Q: What does ML-r2SCAN + spin-orbit coupling give for Rb2Sb2TeSeS2 (space group #2)?
A: The hole-band spin splitting is 0.0 meV.

Task: estimate the ML-r2SCAN + spin-orbit coupling result for Tl6CdCl8 (space group #225).
Answer: hole-band spin splitting 0.0 meV

Q: What does ML-r2SCAN + spin-orbit coupling give for Mn7SiO16 (space group #1)?
A: The hole-band spin splitting is 0.0 meV.

Task: estimate the ML-r2SCAN + spin-orbit coupling result for P10H21ClN2O (space group #4).
Answer: hole-band spin splitting 0.1 meV

Task: estimate the ML-r2SCAN + spin-orbit coupling result for YNiP (space group F-43m).
Answer: hole-band spin splitting 0.0 meV

Task: estimate the ML-r2SCAN + spin-orbit coupling result for NaYSiO4 (space group #62).
Answer: hole-band spin splitting 0.0 meV

Q: What does ML-r2SCAN + spin-orbit coupling give for Hg6Ag8O5 (space group #13)?
A: The hole-band spin splitting is 0.0 meV.

Task: estimate the ML-r2SCAN + spin-orbit coupling result for La9In5S21 (space group #146).
Answer: hole-band spin splitting 0.2 meV

Task: estimate the ML-r2SCAN + spin-orbit coupling result for C30H30P2S16Y2 (space group #2).
Answer: hole-band spin splitting 0.0 meV

Q: What does ML-r2SCAN + spin-orbit coupling give for TiSe3O8 (space group Ia-3)?
A: The hole-band spin splitting is 0.0 meV.

Q: What does ML-r2SCAN + spin-orbit coupling give for BaSrCaTeO6 (space group F-43m)?
A: The hole-band spin splitting is 0.0 meV.

Q: What does ML-r2SCAN + spin-orbit coupling give for Tl2CuF4 (space group C2/m)?
A: The hole-band spin splitting is 0.0 meV.

Q: What does ML-r2SCAN + spin-orbit coupling give for LaIn(TaO4)2 (space group #82)?
A: The hole-band spin splitting is 9.4 meV.

Task: estimate the ML-r2SCAN + spin-orbit coupling result for CaAg2GeS4 (space group #23).
Answer: hole-band spin splitting 0.0 meV

Task: estimate the ML-r2SCAN + spin-orbit coupling result for VOF3 (space group #6).
Answer: hole-band spin splitting 0.0 meV

Task: estimate the ML-r2SCAN + spin-orbit coupling result for TlCsSnO3 (space group #15).
Answer: hole-band spin splitting 0.0 meV

Task: estimate the ML-r2SCAN + spin-orbit coupling result for LaPO4 (space group P4/nbm).
Answer: hole-band spin splitting 0.0 meV

Q: What does ML-r2SCAN + spin-orbit coupling give for K2Hf(VO4)2 (space group #147)?
A: The hole-band spin splitting is 0.0 meV.

Q: What does ML-r2SCAN + spin-orbit coupling give for Sc2HgTe4 (space group #11)?
A: The hole-band spin splitting is 0.0 meV.

Task: estimate the ML-r2SCAN + spin-orbit coupling result for LaTaRh2Sb2 (space group #31).
Answer: hole-band spin splitting 7.2 meV

Q: What does ML-r2SCAN + spin-orbit coupling give for C20H12FeN8Pt (space group #2)?
A: The hole-band spin splitting is 0.0 meV.

Task: estimate the ML-r2SCAN + spin-orbit coupling result for SrLaAgTe2S (space group #63).
Answer: hole-band spin splitting 0.0 meV

Task: estimate the ML-r2SCAN + spin-orbit coupling result for Y2P4O13 (space group #1).
Answer: hole-band spin splitting 0.1 meV

Q: What does ML-r2SCAN + spin-orbit coupling give for CsPaAs2 (space group R-3m)?
A: The hole-band spin splitting is 0.0 meV.

Task: estimate the ML-r2SCAN + spin-orbit coupling result for NiSe2O5 (space group #60).
Answer: hole-band spin splitting 0.0 meV

Task: estimate the ML-r2SCAN + spin-orbit coupling result for MgIn2GeO6 (space group R3).
Answer: hole-band spin splitting 6.7 meV

Task: estimate the ML-r2SCAN + spin-orbit coupling result for Mg5Zn3Te6S2 (space group #38).
Answer: hole-band spin splitting 0.1 meV

Q: What does ML-r2SCAN + spin-orbit coupling give for B6H4S2Se (space group #14)?
A: The hole-band spin splitting is 0.0 meV.

Task: estimate the ML-r2SCAN + spin-orbit coupling result for Ag2NiCl4 (space group #82).
Answer: hole-band spin splitting 6.1 meV

Task: estimate the ML-r2SCAN + spin-orbit coupling result for CsTlNaF5 (space group #63).
Answer: hole-band spin splitting 0.0 meV

Task: estimate the ML-r2SCAN + spin-orbit coupling result for CsKLa2O4 (space group #63).
Answer: hole-band spin splitting 0.0 meV

Task: estimate the ML-r2SCAN + spin-orbit coupling result for SrVO2(PO4) (space group #14).
Answer: hole-band spin splitting 0.0 meV